Machine-learning estimates, not calculations

surrogate r2SCAN+rVV10 run on Pm-3m PdCu3(100) on I4/mcm Ta5Si3(110) finished: work of separation = 3.99 J/m²
surrogate r2SCAN+rVV10 run on Cmcm Zr3AlN(021) on Im-3m Na(100) finished: work of separation = 1.1 J/m²
surrogate r2SCAN+rVV10 run on CuAl(11-2)/TiRu(110) interface finished: work of separation = 3.87 J/m²
surrogate r2SCAN+rVV10 run on Pnnm PtGe2(010) on I-42d AgAlS2(103) (remark: this method failed a lab check: work of separation) finished: work of separation = 0.82 J/m²
surrogate r2SCAN+rVV10 run on RhSi(110)/cubic CdS(110) interface (remark: this method failed a lab check: work of separation) finished: work of separation = 1.03 J/m²
surrogate r2SCAN+rVV10 run on ScNi2(111)/B13C2(0001) interface finished: work of separation = 4.3 J/m²
surrogate r2SCAN+rVV10 run on BP(111)B/Cu2HgSiS4(010) interface finished: work of separation = 0.69 J/m²
surrogate r2SCAN+rVV10 run on I4/mmm Mn3Ga(001) on R-3m SrCN2(01-12) (remark: this method failed a lab check: work of separation) finished: work of separation = 0.7 J/m²
surrogate r2SCAN+rVV10 run on LiAlGe(110)/BAs(110) interface finished: work of separation = 1.23 J/m²
surrogate r2SCAN+rVV10 run on CuAu(101) on OsO2(110) (rutile structure) (remark: this method has passed no lab check, and failed one on pairs that react) finished: work of separation = 1.59 J/m²
surrogate r2SCAN+rVV10 run on TaN(10-10) [P-62m]/TaNi3(001) interface finished: work of separation = 4.28 J/m²
surrogate r2SCAN+rVV10 run on Cu(111)/TiAl-terminated Ti3AlC(111) interface (remark: this method has passed no lab check, and failed one on pairs that react) finished: work of separation = 3.69 J/m²